Machine-learning estimates, not calculations

| Compound | Method | Remark | Work of separation [J/m²] |
|---|---|---|---|
| rhombohedral RbLuO2(10-14)/orthorhombic CaTiO3(100) junction | ML-r2SCAN+rVV10 | - | 0.88 |
| hexagonal Co(10-10)/cubic BAs(110) junction | ML-r2SCAN+rVV10 | this method failed a lab check: work of separation | 2.63 |
| P63/mmc Ti2AlN(0001) on P21/m ZrTe3(001) | ML-r2SCAN+rVV10 | - | 2.38 |
| orthorhombic Nb2B3(010)/L12 VRh3(100) junction | ML-r2SCAN+rVV10 | - | 4.71 |
| Fe(110) on V2C(110) (ζ-Fe2N structure) | ML-r2SCAN+rVV10 | this method has passed no lab check, and failed one on pairs that react | 4.71 |
| B2 VTc(100)/rock-salt HoS(100) junction | ML-r2SCAN+rVV10 | - | 2.6 |
| hexagonal AlN(11-20)/perovskite YScO3(110) junction | ML-r2SCAN+rVV10 | - | 2.69 |
| fcc Al(100)/rhombohedral GaF3(11-20) junction | ML-r2SCAN+rVV10 | this method failed a lab check: work of separation | 1.51 |